amorphous SiO2–HfO2 dielectric stack incorporating a layer of Ho–Pb–O with cation fractions of 75% Ho and 25% Pb by ML-r2SCAN meta-GGA (remark: a learned potential made the glass; this method failed a lab check; the HfO2 is largely crystalline) => threshold voltage shift ΔVth -0.51 V